Throughout this document, values are a machine-learned model's estimates of what the named functional would produce, not calculations or measurements. Some random noise has been added.

ML-HSE06 predicts the association energy for neutral defects (positive if bound) for a pair made of a substitutional Ga impurity at the Si site and a C interstitial defect in zinc-blende Si0.5Ge0.5 (alloy with ordered site occupancy) to be about 0.6 eV.
Our ML-HSE06 estimate of the E_bind for neutral pair from neutral constituents (energy released on pairing) for S on Ge's site next to Si on Ge's site in diamond-cubic Ge (Fd-3m) is 0.1 eV.
Our ML-HSE06 estimate of the association energy for neutral defects (energy released on pairing) for Sb at the Ge position complexed with Mg at the Si position in zinc-blende Si0.5Ge0.5 (compositionally ordered alloy) is 1.3 eV.
For reference, the ML-HSE06 interstitial-to-cluster binding energy for an extra Cu atom between lattice sites attached to the NV complex in diamond cubic Si (remark: all defects neutral) is 3.7 eV.
Within the ML-HSE06 approximation, the capture energy (drop in energy on adding one neutral interstitial to the neutral cluster) for the Pt interstitial attached to a complex of one vacancy and one Si on adjoining lattice sites in diamond-cubic Ge (Fd-3m) takes the value 4.6 eV.
